# Machine-learning estimates

Calculations on triclinic CsLi2Mo3O12Y in P-1 with ML-DFT (r2SCAN) yield an estimated band-gap energy of 4.38 eV.
With ML-r²SCAN+rVV10, we obtain for tetragonal CdIn2Po4 in I-4 a formation enthalpy of -0.29 eV/atom.
With ML-DFT (r2SCAN), we obtain for HfHg4TeS3 in P21 a static dielectric constant ε_0 of 17.6.
With ML-r²SCAN+rVV10, we obtain for In12Sn5Te13Se3 in P3m1 a plasma frequency of 0.59 eV.